Rough figures, taken from calculations and perturbed at random.

Applied to the Li interstitial at the interface between GaAs and the Ge(110) substrate (1.46×10¹⁴ cm⁻²), approximate DFT (r2SCAN) gives the energy relative to the main interface site (as an interstitial, in the interior of Ge) as 0.01 eV.
Question: For Si<sub>0.5</sub>Ge<sub>0.5</sub> on (111) Si with B substitution for either Ge or Si at the interface (1.95×10¹⁴ cm⁻²) (remark: the alloy is an ordered stand-in), what is the energy relative to the main interface site (in place of Si, in the first atomic layer of Si0.5Ge0.5) in approximate DFT (r2SCAN)? Answer: about 0.0 eV.
The approximate hybrid DFT (HSE06) functional places the energy relative to the main interface site (in place of As, in the interior of AlAs) for the O-on-As substitutional defect at the interface of AlAs on (001)-oriented GaAs (1.56×10¹⁴ cm⁻²) (remark: a nearly equal site gives another shift) at 0.05 eV.
With exchange and correlation described by approximate DFT (r2SCAN), the energy relative to the main interface site (as an interstitial, in the interior of Si0.5Ge0.5) for the Na interstitial at the interface between Si<sub>0.5</sub>Ge<sub>0.5</sub> and the Ge(001) substrate (1.55×10¹⁴ cm⁻²) (remark: the alloy is an ordered stand-in) is about 0.0 eV.
